Approximate values from a learned model for known or invented materials (not simulated directly).

* rhombohedral V$_3$Tl$_2$RbF$_{12}$ (R$\bar{3}$m): ML-r²SCAN+U (remark: without LO-TO splitting) highest optical phonon frequency at Γ 594 cm^-1
* tetragonal Al$_4$Au$_3$Cu$_4$ (I422): ML-LDA bulk elastic modulus 156 GPa
* a-(Te$_{0.69}$Si$_{0.31}$)O$_2$: ML-r²SCAN with HSE06's shift (remark: a learned potential made the glass; this method failed a lab check) predicted optical band gap (Tauc) 3.7 eV
* rhombohedral Ca$_4$MnVGe$_2$ (R$\bar{3}$m): ML-r²SCAN bulk elastic modulus 44 GPa